Formula	Theory	Remark	n-type SBH [eV]
PtSi contact to diamond(111)	ML-r2SCAN with HSE06 band edges	this method failed a lab check	4.5
ZrZn2 contact to AlN(0001)	ML-r2SCAN with HSE06 band edges	this method failed a lab check	2.4